Mo2 O4 S4 Sr3 Zn1 in I4122, tetragonal / ML-r2SCAN shifted to the HSE06 gap / RI at 589 nm (along c): 2.6
rubidium sodium magnesium antimonide RbNaMg2Sb2 in P4mm, tetragonal / ML-r2SCAN+rVV10 shifted to the HSE06 gap / RI at 589 nm (along c): 3.3
barium aluminum selenide Ba6Al2Se9 in I4/m, tetragonal / ML-r2SCAN+rVV10 shifted to the HSE06 gap / RI at 589 nm (along c): 2.4
LaCuO2 in Immm / ML-r2SCAN shifted to the HSE06 gap / RI at 589 nm (along c): 2.2
K2 Rb2 Se1 Te1 in P4mm, tetragonal / ML-r2SCAN+rVV10 shifted to the HSE06 gap / RI at 589 nm (along c): 2.0
SrSeO4 in Cmce / ML-r2SCAN shifted to the HSE06 gap / RI at 589 nm (along c): 1.7
At1 In1 Se1 in P3m1, trigonal / ML-r2SCAN shifted to the HSE06 gap with spin–orbit coupling / RI at 589 nm (along c): 3.2
Ho1 Sb1 Sr2 Te6 in R-3, rhombohedral / ML-r2SCAN shifted to the HSE06 gap / RI at 589 nm (along c): 3.4
barium iridium vanadium oxide BaIrV2O8 in Pmmn, orthorhombic / ML-r2SCAN+U shifted to the HSE06 gap / RI at 589 nm (along c): 2.3
Cs2ThBr5Cl in I4mm / ML-r2SCAN+rVV10 shifted to the HSE06 gap / RI at 589 nm (along c): 1.8
cesium manganese fluoride Cs3MnF7 in P4/mbm, tetragonal / ML-r2SCAN+U shifted to the HSE06 gap / RI at 589 nm (along c): 1.6
O12 P4 Ti1 in Pbcn, orthorhombic / ML-r2SCAN shifted to the HSE06 gap / RI at 589 nm (along c): 1.7
Ag1 Ba3 Nb1 O3 S3 in P-1, triclinic / ML-r2SCAN shifted to the HSE06 gap / RI at 589 nm (along c): 2.4
neptunium selenide NpSe3 in P-421m, tetragonal / ML-r2SCAN+rVV10 shifted to the HSE06 gap / RI at 589 nm (along c): 3.4
MnAu3(BrO3)6 in P-1 / ML-r2SCAN shifted to the HSE06 gap / RI at 589 nm (along c): 2.1
cesium aluminum sulfide Cs4Al2S5 in Pna21, orthorhombic / ML-r2SCAN+rVV10 shifted to the HSE06 gap / RI at 589 nm (along c): 2.0
Hf7 Nb1 O34 Ru1 Zn16 in P3m1, trigonal / ML-r2SCAN shifted to the HSE06 gap / RI at 589 nm (along c): 2.0
thulium lithium telluride TmLiTe2 in P-3m1, trigonal / ML-r2SCAN+rVV10 shifted to the HSE06 gap / RI at 589 nm (along c): 3.1
WGeO4 in I41/a / ML-r2SCAN+U shifted to the HSE06 gap / RI at 589 nm (along c): 2.5
Pb2CO4 in Pnma / ML-r2SCAN shifted to the HSE06 gap / RI at 589 nm (along c): 2.1
sodium lead oxide Na8PbO6 in R-3, rhombohedral / ML-r2SCAN shifted to the HSE06 gap / RI at 589 nm (along c): 1.9
rubidium thallium yttrium sulfide RbTlY2S4 in P-6m2, hexagonal / ML-r2SCAN+rVV10 shifted to the HSE06 gap / RI at 589 nm (along c): 2.5
B1 Ba2 Cl1 O3 in P-3m1, trigonal / ML-r2SCAN shifted to the HSE06 gap / RI at 589 nm (along c): 1.7
bismuth nickel titanium oxide Bi2NiTiO6 in P21/c, monoclinic / ML-r2SCAN+U shifted to the HSE06 gap / RI at 589 nm (along c): 2.7